GdAg2FeO4 [P-1, #2] was studied in ML-r2SCAN+U and HSE06, where its static dielectric constant equals 13.
LiAgSiS3 [Cc] was studied in ML-r2SCAN and r2SCAN+rVV10, where its static dielectric constant equals 8.
Within ML-r2SCAN, with HSE06's ε∞, SrNpZrO6 [P-31c, #163] is found to have a static dielectric constant of 14.
Within ML-DFT-r2SCAN, LaSmSiO5 [I4/mmm, #139] is found to have a static dielectric constant of 15.
Within ML-r2SCAN and r2SCAN+rVV10, K6ZnAs2Te [R-3m, #166] is found to have a static dielectric constant of 7.
SrAuSnF7 [Pc, #7] was studied in ML-r2SCAN0, where its static dielectric constant equals 7.
Within ML-r2SCAN+U and HSE06, Rb2TlVFe4F16 [Cm, #8] is found to have a static dielectric constant of 11.
Cr2BAsS6O2 [C2/m, #12] was studied in ML-r2SCAN+rVV10 and PBEsol+U, where its static dielectric constant equals 9.